a-SiSbSe (atomic ratio Si:Sb:Se = 9:38:53)
functional: ML-HSE06
remark: a learned potential made the glass
estimated gap without tail states: 1.87 eV

Zr₂Ni/CdZnTe₂ (001) interface
functional: ML-r²SCAN with HSE06 band edges
remark: this method failed a lab check
electron barrier: 0.69 eV

LaBi₂Te₄I (space group P3m1, trigonal)
functional: ML-HSE06
estimated band gap: 1.44 eV

Pb(111) on TiO2(100) (rutile structure)
functional: ML-r²SCAN+rVV10
remark: this method failed a lab check
work of separation: 0.42 J/m²